Approximate values from a learned model (not calculations).

At the ML-r2SCAN+rVV10 level, amorphous Ge78Zn22 oxide (remark: a learned potential made the glass) shows a Young's modulus of 55 GPa.

At the ML-r2SCAN+rVV10 level, Zr0.38Hf0.31Ta0.31Ox glass (remark: a learned potential made the glass) shows a Young's modulus of 126 GPa.

At the ML-r2SCAN+rVV10 level, Sb0.36Se0.33Te0.22Ti0.09 glass (remark: a learned potential made the glass) shows a Young's modulus of 23.0 GPa.

According to ML-r2SCAN+rVV10, amorphous Zr88Ta12 oxide (remark: a learned potential made the glass) has a Young's modulus of 135 GPa.

According to ML-r2SCAN+rVV10, Se0.51Te0.26Ga0.23 glass (remark: a learned potential made the glass) has a Young's modulus of 23.0 GPa.

At the ML-r²SCAN level, Fe0.49B0.4Nb0.11 glass (remark: a learned potential made the glass; the modulus is about 15% above a fully relaxed glass's) shows a Young's modulus of 222 GPa.

According to ML-r2SCAN+rVV10, amorphous Si30In25Te40S5 (remark: a learned potential made the glass) has a Young's modulus of 30.9 GPa.

According to ML-r2SCAN+rVV10, Si0.75Ta0.12H0.1O0.03 glass (2.135 g/cc) (remark: a learned potential made the glass) has a Young's modulus of 102 GPa.

At the ML-r2SCAN+rVV10 level, Zr0.48Hf0.44Ta0.08Ox glass (remark: a learned potential made the glass) shows a Young's modulus of 140 GPa.

According to ML-r2SCAN+rVV10, S0.75Si0.17Ga0.08 glass (remark: a learned potential made the glass) has a Young's modulus of 13.2 GPa.

According to ML-r2SCAN+rVV10, amorphous Zr53Ag17Se30 (remark: a learned potential made the glass) has a Young's modulus of 76 GPa.

According to ML-r2SCAN+rVV10, In0.73Ga0.15Si0.12Ox glass (remark: a learned potential made the glass) has a Young's modulus of 103 GPa.